Within ML-r2SCAN, crystalline PbLu on amorphous HfO2 (remark: a learned potential made the glass) is found to have a unrelaxed work of separation of 2.92 J/m².

amorphous Ta70Si22Nb8 oxide was studied in ML-r2SCAN+rVV10 (remark: a learned potential made the glass), where its formation energy equals -2.99 eV/atom.

Within ML-r2SCAN with HSE06 band edges, a fluorine atom occupying a sulfur lattice site in monoclinic NaAgPuS₃ in P2₁/m (remark: further charges may be stable) is found to have a transition level above valence band (0/-1) of 1.23 eV.

A neutral zirconium vacancy defect in trigonal Zr₇B₃ in P3̄m1 (Zr-rich chemical potentials) was studied in ML-r2SCAN, where its formation energy equals 2.55 eV.

Within ML-r2SCAN+rVV10, the (110) facet of orthorhombic BaSb₂ in Cmcm is found to have a work function of 3.25 eV.

P63/mmc Mg(10-10) on Fm-3m CaTe(100) was studied in ML-r2SCAN+rVV10 with HSE06 band edges (remark: this method failed a lab check), where its electron barrier equals 0.50 eV.

Within ML-r2SCAN+rVV10, MgAu2(CN)4 in C2/c is found to have a bulk modulus of 33.5 GPa.

Within ML-r2SCAN+rVV10 with HSE06 band edges, Ba₂ZrS₄(001) covered by TiAl(101) (remark: this method failed a lab check) is found to have an electron barrier of -0.97 eV.